Surrogate-model predictions

We ran ML-estimated r²SCAN+rVV10 on RuAs₂(010) (Pnnm)/GeO₂(101) (P4₂/mnm) and found that its work of separation is 0.74 J/m².
When Fm-3m LaS(100) on Fd-3m Ge(111) is calculated with ML-estimated r²SCAN+rVV10 (remark: this method failed a lab check: work of separation), the work of separation is 1.72 J/m².
When Rh(110) (Fm-3m)/Sc₃InN(100) (Pm-3m) is calculated with ML-estimated r²SCAN+rVV10, the work of separation is 4.22 J/m².
We ran ML-estimated r²SCAN+rVV10 on Y₂Si₂O₇(111) (thortveitite type) covered by Mo(110) (remark: this method failed a lab check: a work of adhesion's change between two substrates) and found that its work of separation is 1.23 J/m².
We ran ML-estimated r²SCAN+rVV10 on P63/mmc Tm(0001) on P6/mmm HfB2(10-11) and found that its work of separation is 3.45 J/m².
We ran ML-estimated r²SCAN+rVV10 on Ru₇B₃(10-10) (P6₃mc)/GaF₃(10-14) (R-3c) (remark: this method failed a lab check: work of separation) and found that its work of separation is 1.2 J/m².
We ran ML-estimated r²SCAN+rVV10 on Ba₂ZnN₂(001) (I4/mmm)/CaSc₂O₄(001) (Pnma) and found that its work of separation is 1.02 J/m².
When ZrGeTe₄(010) (Cmc2₁)/CdSnP₂(100) (I-42d) is calculated with ML-estimated r²SCAN+rVV10, the work of separation is 0.43 J/m².
When Ag₃Sn(100) (Pmmn)/AlInN₂(100) (Pmc2₁) [wurtzite (11-20)] is calculated with ML-estimated r²SCAN+rVV10 (remark: this method failed a lab check: work of separation), the work of separation is 1.65 J/m².
We ran ML-estimated r²SCAN+rVV10 on Ni₃Se₂(10-11) (R32)/Sb(01-15) (R-3m) and found that its work of separation is 0.69 J/m².
We ran ML-estimated r²SCAN+rVV10 on Pm-3m HfRu(111) on P-3c1 Mg4Ta2O9(0001) (remark: this method failed a lab check: work of separation) and found that its work of separation is 1.55 J/m².
We ran ML-estimated r²SCAN+rVV10 on P63/mmc Cd(10-10) on P42/mnm GeO2(110) (remark: this method failed a lab check: work of separation) and found that its work of separation is 0.94 J/m².
When PrCd(111) (Pm-3m)/Ti₅Si₄(001) (P4₁2₁2) is calculated with ML-estimated r²SCAN+rVV10, the work of separation is 2.62 J/m².
When Fm-3m Au(111) on Pm-3m TiRu(110) is calculated with ML-estimated r²SCAN+rVV10, the work of separation is 3.71 J/m².
We ran ML-estimated r²SCAN+rVV10 on CuAlS₂(101) (I-42d)/CaNb₂O₆(100) (Pbcn) and found that its work of separation is 0.46 J/m².
We ran ML-estimated r²SCAN+rVV10 on VN(110) (rock salt type) covered by Os(0001) (remark: this method has passed no lab check, and failed one on pairs that react) and found that its work of separation is 3.94 J/m².
We ran ML-estimated r²SCAN+rVV10 on Pd₂Si(0001) (P-62m)/Ta₂O₅(100) (C2/c) (remark: this method failed a lab check: work of separation) and found that its work of separation is 1.03 J/m².
We ran ML-estimated r²SCAN+rVV10 on NbPd₃(112) (I4/mmm)/MoN(11-20) (P6₃mc) and found that its work of separation is 4.01 J/m².
We ran ML-estimated r²SCAN+rVV10 on Nb₃Ge(111) (Pm-3n)/CoSi₂(111) (Fm-3m) and found that its work of separation is 4.1 J/m².
We ran ML-estimated r²SCAN+rVV10 on La₂O₂Se(0001) (P-3m1)/Sc₂O₂S(0001) (P6₃/mmc) and found that its work of separation is 0.95 J/m².
When ZnS(110) (F-43m)/LaN(100) (Fm-3m) is calculated with ML-estimated r²SCAN+rVV10, the work of separation is 0.92 J/m².
We ran ML-estimated r²SCAN+rVV10 on I4/mmm MoSi2(001) on R-3m CaGa2As2(10-14) (remark: this method failed a lab check: work of separation) and found that its work of separation is 1.26 J/m².
When PdAs₂(110) (Pa-3)/Ti₅Si₃(10-10) (P6₃/mcm) is calculated with ML-estimated r²SCAN+rVV10, the work of separation is 3.23 J/m².
We ran ML-estimated r²SCAN+rVV10 on Fm-3m ThN(100) on Pm-3m TbMg(100) and found that its work of separation is 2.7 J/m².